Surrogate-model predictions (not simulated directly):

- monoclinic FrH2BrF8 (C2/m, no. 12): ML-DFT (r2SCAN) electron effective mass m* 7 mₑ
- monoclinic TiCu2O3 (P21/m, no. 11): ML-r2SCAN+rVV10 electron effective mass m* 1.7 mₑ